ML estimates for materials that may not exist (not calculations).

Calculations on Sc4Ta2Mn8NiPt (Amm2) with ML-r2SCAN meta-GGA yield a maximum plasma frequency of 1.87 eV.
Calculations on Ba5Ca2Bi (P-6m2) with ML-r2SCAN meta-GGA yield a maximum plasma frequency of 1.23 eV.
Calculations on LiFe4Ni2Hg2Ge2 (Pm) with ML-r2SCAN meta-GGA yield a maximum plasma frequency of 4.18 eV.
Calculations on LaYb2CaS4 (P2/m) with ML-r2SCAN meta-GGA yield a maximum plasma frequency of 1.83 eV.
Calculations on CuPtAg<sub>2</sub> (R3m) with ML-r2SCAN meta-GGA yield a maximum plasma frequency of 7.79 eV.
Calculations on Ni<sub>9</sub>Pt (P4/nmm) with ML-r2SCAN meta-GGA yield a maximum plasma frequency of 6.39 eV.
With ML-r2SCAN meta-GGA, we obtain for LiPd<sub>2</sub>Ga (I4/mmm) a maximum plasma frequency of 8.45 eV.
Calculations on AcMgPdZn<sub>2</sub> (Imm2) with ML-r2SCAN meta-GGA yield a maximum plasma frequency of 5.63 eV.
Calculations on ZrSSi2 (Cmcm) with ML-r2SCAN meta-GGA yield a maximum plasma frequency of 3.27 eV.
Calculations on Ag<sub>8</sub>Sn<sub>32</sub>Hg<sub>3</sub>Rh<sub>21</sub> (P4/mmm) with ML-r2SCAN meta-GGA yield a maximum plasma frequency of 3.94 eV.
With ML-r2SCAN meta-GGA, we obtain for NbNiIrGa (I-4m2) a maximum plasma frequency of 1.89 eV.
With ML-r2SCAN meta-GGA, we obtain for Ag<sub>4</sub>InSi (C2/m) a maximum plasma frequency of 6.46 eV.
Calculations on Ag4GeTe4 (Cmcm) with ML-r2SCAN+rVV10 yield a maximum plasma frequency of 0.62 eV.
Calculations on Pd7Bi2SbIr2 (I4/mmm) with ML-r2SCAN meta-GGA yield a maximum plasma frequency of 4.94 eV.
With ML-r2SCAN+rVV10, we obtain for BaYAs (I4/mmm) a maximum plasma frequency of 2.74 eV.
Calculations on LaInMn (C2/m) with ML-r2SCAN meta-GGA yield a maximum plasma frequency of 2.34 eV.